Task: estimate the ML-DFT-r2SCAN result for F17GaRh2Sr3 (10-1) (#2).
Answer: filled surface states above valence top 0.210 eV